Estimated by a model fitted to DFT

We ran ML-predicted r2SCAN+rVV10 on rubidium iodide (100) on top of triclinic HZO(001) [baddeleyite (001)] and found that its work of separation W_sep is 0.56 J/m².
We ran ML-predicted r2SCAN+rVV10 on Pm-3m TbMg(100) on Cmcm ZrGe2(021) and found that its work of separation W_sep is 2.67 J/m².
When Pt2B(0001) on top of nickel antimonide (10-10) is calculated with ML-predicted r2SCAN+rVV10, the work of separation W_sep is 2.34 J/m².
When Ba(110) on RuSi(110) (caesium chloride structure) is calculated with ML-predicted r2SCAN+rVV10 (remark: this method has passed no lab check, and failed one on pairs that react), the work of separation W_sep is 1.89 J/m².
When palladium(001) on lithium aluminate (100) (γ-LiAlO2 type) is calculated with ML-predicted r2SCAN+rVV10 (remark: this method failed a lab check: a work of adhesion's change between two substrates), the work of separation W_sep is 0.81 J/m².
When vanadium(100) on top of BiTi8O7(010) is calculated with ML-predicted r2SCAN+rVV10, the work of separation W_sep is 3.13 J/m².
When P6/mmm ZrB2(10-11) on R-3m CdCN2(01-12) is calculated with ML-predicted r2SCAN+rVV10 (remark: this method failed a lab check: work of separation), the work of separation W_sep is 1.56 J/m².
When hafnium(0001) on Sn-ended calcium stannate (010) (orthorhombic perovskite type) is calculated with ML-predicted r2SCAN+rVV10 (remark: this method failed a lab check: a work of adhesion's change between two substrates), the work of separation W_sep is 4.96 J/m².
We ran ML-predicted r2SCAN+rVV10 on ScNi2(100) on top of Pd2Ge(10-10) and found that its work of separation W_sep is 3.79 J/m².
We ran ML-predicted r2SCAN+rVV10 on P4/nmm ZrS(001) on P63mc GaN(10-10) (remark: this method failed a lab check: work of separation) and found that its work of separation W_sep is 1.33 J/m².
When iridium(100) on top of Pd7Se2(100) is calculated with ML-predicted r2SCAN+rVV10, the work of separation W_sep is 3.81 J/m².
When MgSe2(110) on top of BaAu2P4(001) is calculated with ML-predicted r2SCAN+rVV10, the work of separation W_sep is 1 J/m².
When germanium selenide (100) on top of copper antimony disulfide (001) is calculated with ML-predicted r2SCAN+rVV10, the work of separation W_sep is 0.4 J/m².
When R-3 MgTiO3(01-12) on Pca21 HfO2(210) is calculated with ML-predicted r2SCAN+rVV10, the work of separation W_sep is 2 J/m².
We ran ML-predicted r2SCAN+rVV10 on zirconium(0001) on top of hafnium disulfide (0001) (remark: this method failed a lab check: work of separation) and found that its work of separation W_sep is 2.02 J/m².
We ran ML-predicted r2SCAN+rVV10 on I4/m Ti5Se4(110) on Pnma TiSi(001) and found that its work of separation W_sep is 1.82 J/m².
When platinum(001) on titanium dioxide (001) (brookite structure) is calculated with ML-predicted r2SCAN+rVV10 (remark: this method failed a lab check: a work of adhesion's change between two substrates), the work of separation W_sep is 1.29 J/m².
When P4/nmm HfSiS(001) on C2/c NdB3O6(10-1) is calculated with ML-predicted r2SCAN+rVV10 (remark: this method failed a lab check: work of separation), the work of separation W_sep is 0.44 J/m².
When Fm-3m Co2MnSn(110) on Fd-3m CoCr2O4(110) is calculated with ML-predicted r2SCAN+rVV10 (remark: this method failed a lab check: work of separation), the work of separation W_sep is 2.11 J/m².
We ran ML-predicted r2SCAN+rVV10 on indium antimonide (100) on top of InGaSb2(100) [zincblende (110)] and found that its work of separation W_sep is 0.94 J/m².
We ran ML-predicted r2SCAN+rVV10 on V(110) on Al-ended Nb2AlC(0001) (211 MAX structure) (remark: this method has passed no lab check, and failed one on pairs that react) and found that its work of separation W_sep is 4.16 J/m².
When strontium titanate (100) on top of lead telluride (110) is calculated with ML-predicted r2SCAN+rVV10, the work of separation W_sep is 0.62 J/m².
We ran ML-predicted r2SCAN+rVV10 on gold(111) on top of zirconium dodecaboride (110) and found that its work of separation W_sep is 2.73 J/m².
We ran ML-predicted r2SCAN+rVV10 on Zr5Te4(100) on top of zirconium dihydride (101) and found that its work of separation W_sep is 0.73 J/m².
We ran ML-predicted r2SCAN+rVV10 on TiN(001) on NbSi2(0001) (C40 structure) (remark: this method has passed no lab check, and failed one on pairs that react) and found that its work of separation W_sep is 2.25 J/m².
When hexagonal molybdenum ditelluride (0001) on top of AlInAs2(001) [zincblende (100)] is calculated with ML-predicted r2SCAN+rVV10, the work of separation W_sep is 0.35 J/m².
When magnesium fluoride (101) on top of strontium metaantimonate (11-20) is calculated with ML-predicted r2SCAN+rVV10, the work of separation W_sep is 0.96 J/m².
When gold(111) on top of CsCuO(110) is calculated with ML-predicted r2SCAN+rVV10 (remark: this method failed a lab check: work of separation), the work of separation W_sep is 0.53 J/m².
When yttrium dihydride (111) on top of lithium antimonide (111) is calculated with ML-predicted r2SCAN+rVV10 (remark: this method failed a lab check: work of separation), the work of separation W_sep is 0.77 J/m².
When PaIr3(111) on top of SrMg(100) is calculated with ML-predicted r2SCAN+rVV10, the work of separation W_sep is 2.94 J/m².
We ran ML-predicted r2SCAN+rVV10 on Pmmm KAuO2(010) on P-4m2 AlInP2(100) [zincblende (110)] and found that its work of separation W_sep is 0.26 J/m².
When nickel monoboride (111) on top of gold(111) is calculated with ML-predicted r2SCAN+rVV10, the work of separation W_sep is 2.44 J/m².